README: all listed values are machine-learned estimates of what the stated method would give and should not be cited as calculations or measurements. Some random noise has been added.

In the ML-estimated HSE06 description of Ge containing interstitial Ag attached to a vacancy decorated with two P on adjacent substitutional sites (remark: all defects neutral), the binding energy of the added interstitial is 4.22 eV.
As for the complex formed when the Cu interstitial joins a monovacancy with one P substituted in its first shell in Ge, the interstitial trapping energy (energy before capture minus energy after, neutral charge states throughout) with ML-estimated HSE06 comes out at 3.4 eV.
The ML-estimated HSE06 result for the defect-pair binding energy of a pair of adjacent defects in SiGe, ordered as zinc blende (the real alloy is random) comprising the Co_i defect and an interstitial Na atom (remark: all defects neutral) is about 1.2 eV.
Question: For the Cl_i defect in the first coordination shell of an extra Hf atom between lattice sites in Ge (Fd-3m), what is the pair dissociation energy (energy needed to split the neutral pair into isolated neutral defects) in ML-estimated HSE06? Answer: 0.34 eV.
The ML-estimated HSE06 prediction for the capture energy (drop in energy on adding one neutral interstitial to the neutral cluster) of Co at an interstitial site attached to the vacancy-dopant cluster PV in Si (Fd-3m) is about 4.4 eV.
ML-estimated HSE06 predicts the pair binding strength (energy by which the neutral pair lies below its separate neutral constituents) for the N_i defect and As occupying one Si site in adjacent positions in the SiGe lattice to be 1.2 eV.
Using ML-estimated HSE06, we find that the neutral-pair binding energy for the nearest-neighbour configuration of a single Cl atom replacing Ge and the Zn_i defect in germanium is 2.65 eV.
The ML-estimated HSE06 value of the pairing energy (isolated neutral defects minus neutral pair, positive if bound) for a single Cr atom replacing Ge in the first coordination shell of Cr at a site normally held by Ge in Ge is 2.19 eV.
The pairing energy (isolated neutral defects minus neutral pair, positive if bound) obtained with ML-estimated HSE06 for substitutional Sn on the Ge site immediately neighbouring an interstitial N atom in SiGe, ordered as zinc blende (the real alloy is random) is 0.1 eV.
According to ML-estimated HSE06, the defect binding energy (pair and separate parts all uncharged, positive means bound) for an extra Hf atom between lattice sites next to H occupying one Si site in SiGe, ordered as zinc blende (the real alloy is random) equals about 3.0 eV.
Using ML-estimated HSE06, we find that the total cluster binding energy for a vacancy decorated with one Be and one B on adjacent substitutional sites in Si (remark: all defects neutral) is about 2.2 eV.
For the nearest-neighbour pair of Sc at a site normally held by Si and one Hf atom in an interstitial position in Si (Fd-3m), the ML-estimated HSE06 binding energy (separated minus paired, all defects neutral) is 2.6 eV.
Property: interstitial-to-cluster binding energy; system: Li at an interstitial site bound to a vacancy decorated with three Sb on adjacent substitutional sites in germanium (remark: all defects neutral); ML-estimated HSE06 value: 1.53 eV.
Our ML-estimated HSE06 estimate of the total binding energy (neutral cluster relative to all its separate neutral parts, positive if bound) for a vacancy whose nearest neighbours include one P and three Se in germanium is 7.8 eV.
ML-estimated HSE06 | interstitial Pt added to a dopant-vacancy complex of composition Be2V in Ge (remark: all defects neutral) | incremental interstitial binding energy | about 3.7 eV
With exchange and correlation described by ML-estimated HSE06, the binding energy (drop in energy from two distant neutral defects to one neutral pair) for the In-on-Ge substitution with a single H atom replacing Si as its nearest neighbour in SiGe, ordered as zinc blende (the real alloy is random) is about 1.1 eV.
